Estimates, from a fitted model

For each compound: ML-estimated band gap E_g [eV]; ML-estimated isotropic shear modulus [gigapascals]; ML-estimated melting temperature T_m [K]
Zn0.37Mg0.63Ga2O4 is 4.88 85 2000
FeGe$_3$Rb$_2$S$_8$ (P2$_1$, no. 4) is 2.32 13.0 990
Bi$_{1.8}$Lu$_{0.2}$Se$_3$ is 0.46 20.1 1100
KNaP2O6 is 7.21 20.5 1000
Li0.8AlAg0.2Se2 is 3.32 18.5 1200
BaBe2Bi2 is 0.30 27.7 1300
Zn$_{0.95}$Ga$_{0.05}$P$_{0.1}$S$_{0.9}$ is 2.95 33.8 1700
CdSe0.37Te0.63 is 1.39 15.1 1300